Values estimated by a neural network for materials that may not exist.

ML-r2SCAN+rVV10 run on Na1 Tb1 Te2 [P63/mmc, #194] finished: shear modulus = 21.1 GPa
ML-r2SCAN run on K1 O6 Pt1 Te1 [I4/mmm, #139] finished: bulk modulus = 80 GPa
ML-r2SCAN+rVV10, quasi-harmonic to first order run on ordered Mg0.25Cd0.5Hg0.25Te [I-4, #82] finished: r2SCAN-calculated average linear thermal expansivity at room temperature = 4.6 10⁻⁶/K
ML-HSE06 run on Cl5 Cs2 Nb1 O1 [I4mm, #107], (001) slab, from the bulk band edges finished: E_vac − E_VBM = 7.00 eV
ML-r2SCAN with hybrid band edges run on amorphous Hf0.8P0.2O1.9 on a GaN substrate (remark: a learned potential made the glass; this method failed a lab check) finished: conduction band offset (Hf0.8P0.2O1.9 relative to GaN) = 2.42 eV
ML-r2SCAN+rVV10 with HSE06 band edges run on Pm-3m NiAl(110)/Pbcn MgTe2O5(001) interface (remark: this method failed a lab check) finished: electron Schottky barrier = 1.98 eV
ML-HSE06+SOC run on In0.4375Ga0.5625As0.5625P0.4375/Si on Si0.375Ge0.625(001) (remark: this method failed a lab check) finished: conduction band lineup (Si measured from In0.4375Ga0.5625As0.5625P0.4375) = -0.49 eV
ML-r2SCAN run on O6 Sc1 Ta1 Yb2 [R3, #146] finished: hole effective mass m_p* = 24.6 m_0